ML-r²SCAN with HSE06 band edges gives a Mg_Al center in Ga₃AlN₄ (#6) (remark: further charges may be stable) an acceptor ionization energy (0/-) of 0.5 eV. ML-r²SCAN+rVV10 with HSE06 band edges gives a C_P center in In₃AsP₂ (#9) (remark: further charges may be stable) an acceptor ionization energy (0/-) of 0.0 eV. ML-HSE06 predicts that a V_O center in FeAlO₃ (#161) (remark: further charges may be stable) has an acceptor ionization energy (0/-) of 3.9 eV. ML-HSE06 gives C on N's site in Cs3Na6BiC2N4 (P21/c) (remark: further charges may be stable) an acceptor ionization energy (0/-) of 1.1 eV. ML-r²SCAN with HSE06 band edges gives C on O's site in HoOF (R-3m) (remark: further charges may be stable; 4f levels left out) an acceptor ionization energy (0/-) of 3.5 eV. ML-r²SCAN+rVV10 with HSE06 band edges gives a Mg_As center in diarsenic triselenide (As₂Se₃) (#12) (remark: further charges may be stable) an acceptor ionization energy (0/-) of 0.0 eV. ML-HSE06 predicts that a N_O center in magnesium orthotellurate (Mg₃TeO₆) (#148) (remark: further charges may be stable) has an acceptor ionization energy (0/-) of 2.7 eV. ML-r²SCAN+rVV10 with HSE06 band edges predicts that a Se_S center in boron disulfide (BS₂) (#14) (remark: further charges may be stable) has an acceptor ionization energy (0/-) of 3.2 eV. ML-r²SCAN with HSE06 band edges predicts that a V_Ca center in CaInMo₂O₈ (#15) (remark: further charges may be stable) has an acceptor ionization energy (0/-) of 0.6 eV. ML-r²SCAN with HSE06 band edges predicts that Ba on O's site in BaCu2O4 (C2/m) (remark: further charges may be stable) has an acceptor ionization energy (0/-) of 2.0 eV. ML-r²SCAN with HSE06 band edges predicts that an Al_Si center in NaLi₃SiO₄ (#88) (remark: further charges may be stable) has an acceptor ionization energy (0/-) of 2.2 eV. ML-r²SCAN with HSE06 band edges gives a Be_Ga center in gallium monoarsenide (GaAs) (#216) (remark: further charges may be stable) an acceptor ionization energy (0/-) of 0.0 eV.